| formula | symmetry | functional | estimated band gap [eV] |
|---|---|---|---|
| Sr6Mg5In | Cmmm | ML-r2SCAN | 0.0 |
| triclinic SrMnSi<sub>2</sub> | P-1, triclinic | ML-r2SCAN | 0.0 |
| tetragonal NaEuTa<sub>2</sub>O<sub>7</sub> | I-4m2, tetragonal | ML-r2SCAN | 0.4 |
| hexagonal MgIn<sub>4</sub>Ga<sub>8</sub>Ir<sub>4</sub> | P6<sub>3</sub>/m, hexagonal | ML-r2SCAN | 0.0 |
| triclinic C<sub>7</sub>H<sub>8</sub>MnN<sub>4</sub>O<sub>3</sub> | P-1, triclinic | ML-r2SCAN+rVV10 | 1.6 |
| cubic Sr<sub>2</sub>NbMoO<sub>6</sub> | Fm-3m, cubic | ML-r2SCAN+U+rVV10 | 1.2 |
| tetragonal Li<sub>6</sub>MgZrSe<sub>6</sub> | P-42m, tetragonal | ML-r2SCAN | 3.1 |
| monoclinic Li<sub>3</sub>CaMg<sub>4</sub> | C2/c, monoclinic | ML-r2SCAN | 0.0 |